Estimates for ideal, clean interfaces

hexagonal WC (101̄0)/cubic TaIr₃ (111) by ML-r2SCAN+rVV10 → ideal work of separation (W_sep) 5.01 J m-2
I4/mmm Y2BiO2(001) on I4/mcm CoSn2(110) by ML-r2SCAN+rVV10 → ideal work of separation (W_sep) 2.21 J m-2